Learned estimates of DFT results for known or invented materials (not simulated directly):

formula, space group, method, remark, result
Hf3GeO8, Cmmm, ML-r2SCAN+U+rVV10, -, elastic shear modulus 112 GPa
"Zn0.75Mg0.25S0.0625Te0.9375/Hg0.4375Cd0.0625Mg0.5S0.4375Te0.5625 heterojunction, pseudomorphic on In0.1875Al0.8125As(001)", -, ML-HSE06 + spin-orbit coupling, this method failed a lab check, barrier height for holes going from Zn0.75Mg0.25S0.0625Te0.9375 to Hg0.4375Cd0.0625Mg0.5S0.4375Te0.5625 0.3 eV